Compound & Space group & Case & Theory & Result \\
\hline
film of MgF$_{2}$(100) on Ba$_{2}$ZnN$_{2}$(001), fit 3 & - & - & ML-r2SCAN+rVV10 & d$_{min}$ (film–substrate) 2.87 Å \\
Ti4Fe21Cu3Ge24 & P6/mmm & - & ML-DFT-r2SCAN & Fermi-surface rms average of v$_{F}$ 2.05 ×10⁵ m/s \\
orthorhombic Sr$_{3}$P$_{4}$ & No. 43 & (1 1 0) surface plane & ML-r2SCAN+rVV10 & mean of the two principal surface stresses (tension positive) 0.55 N/m \\
cubic platinum monogermanide & No. 221 & - & ML-DFT-r2SCAN & imaginary part of the dielectric constant due to interband transitions at 3 eV 12.7 \\
monoclinic PdPoSeCl & No. 14 & - & ML-r2SCAN+rVV10 & Debye characteristic temperature 164 K \\
triclinic Rb$_{2}$Sr$_{3}$Be$_{2}$Sb$_{2}$Se$_{10}$ & No. 1 & - & ML-r2SCAN+rVV10 & ν 0.272 \\
Ba2Se3S & P1 & - & ML-DFT-HSE06 & estimated lowest direct bandgap 1.83 eV \\
monoclinic Al$_{2}$Te$_{2}$BrI & No. 8 & - & ML-r2SCAN+rVV10 & estimated band gap with SOC 2.06 eV \\
orthorhombic TmNb$_{16}$SbW$_{12}$ & No. 65 & - & ML-DFT-r2SCAN & ρ × λ (best axis) 8.5 ×10⁻¹⁶ Ω m² \\
orthorhombic BaAg$_{4}$In$_{6}$ & No. 29 & - & ML-DFT-r2SCAN & A^U 0.33 \\
monoclinic Na$_{2}$CuMgF$_{6}$ & No. 14 & - & ML-r2SCAN shifted to the HSE06 gap & ideal solar cell efficiency η (thickness L = 0.5 μm, direct absorption) 0.0 % \\
tetragonal Ag$_{4}$Zn$_{4}$Ga & No. 139 & - & ML-DFT-r2SCAN & cohesive energy 2.22 eV/atom \\
orthorhombic BaZn$_{5}$Si$_{2}$MoO$_{13}$ & No. 33 & evaluated at temperature T = 300 K & ML-DFT-r2SCAN & constant-volume volumetric heat capacity ρc_v 2.29 MJ/(m³ K) \\
monoclinic Pd(SO$_{3}$)$_{2}$ & No. 14 & (0 0 1) surface plane, from the bulk band edges & ML-DFT-r2SCAN & conduction band minimum below the vacuum level 5.92 eV \\
Nb6Mo3Rh & P21/m & - & ML-DFT-r2SCAN & spin polarisation P(E$_{F}$) 2 % \\
monoclinic Na$_{4}$Fe$_{2}$O$_{5}$ & No. 14 & - & ML-r2SCAN+U shifted to the HSE06 gap & refractive index at 589 nm 1.84 \\